formula; space group; system; theory; remark; result
AlxGa1−xSb (x = 0.625)/In0.3125Al0.6875As0.875P0.125 heterojunction, strained to InP (001); -; -; ML-HSE06 with spin–orbit coupling; this method failed a lab check; electron barrier from the first layer into the second -0.1 eV
rhombohedral La6AsO12; R-3; point defect V_{O}×, O-rich; ML-DFT-r2SCAN; -; formation energy -0.5 eV
monoclinic NbSc2C2; C2/c; (111) face; ML-DFT-r2SCAN; -; work function 3.2 eV
(SiO2)0.842(B2O3)0.093(TiO2)0.066 glass; -; -; ML-r²SCAN+rVV10; a learned potential made the glass; formation energy -2.9 eV/atom
Fe3Hf2; Pbcm; -; ML-DFT-r2SCAN; -; estimated band gap 0.0 eV
silver(001)/scandium nitride (001) interface; -; -; ML-r²SCAN+rVV10 with HSE06 band edges; -; electron barrier -0.1 eV
Fe2Ru3Ga; P-3m1; (11-20) surface; ML-RPBE; -; adsorption energy of O by RPBE -0.4 eV
amorphous In70Ga20Mo10 oxide; -; -; ML-r²SCAN+rVV10; a learned potential made the glass; formation energy -1.9 eV/atom